Values estimated by a neural network for possibly hypothetical materials.

With ML-r²SCAN+rVV10, we obtain for ML Bi₂Se₃ contacted by Sb(011̄2) a W_ad (unrelaxed) of 0.34 J/m2.
With ML-r²SCAN+rVV10, we obtain for ML PtTe₂ contacted by ZrTe₂ a W_ad (unrelaxed) of 0.26 J/m2.
Calculations on ML ZrS₂ contacted by NiAl(110) with ML-r²SCAN+rVV10 yield a W_ad (unrelaxed) of 0.89 J/m2.
With ML-r²SCAN+rVV10, we obtain for ML ZrS₂ contacted by Y(101̄0) a W_ad (unrelaxed) of 3.11 J/m2.